Machine-learning estimates, not calculations

An interstitial hydrogen atom next to an interstitial vanadium atom in monoclinic HfO2 (P2_1/c) was studied in ML-HSE06 hybrid DFT (remark: shallow levels aren't counted), where its transition level above valence band (-1/-2) equals 5.22 eV. A single C interstitial directly beside Mn on the C sublattice in 4H-SiC was studied in ML-HSE06, where its energy released by the reaction Mn_C(+1) + C_i(+1) → Mn_C–C_i(+2) equals 1.48 eV.